Learned estimates of DFT results for materials that may not exist (not calculations)

Task: estimate the ML-DFT (PBEsol) result for Mg7O2TaWZn7 (space group No. 1).
Answer: shear modulus μ 46.5 GPa

Q: What does ML-r2SCAN meta-GGA give for N4TiY3 (space group No. 166)?
A: The shear modulus μ is 138 GPa.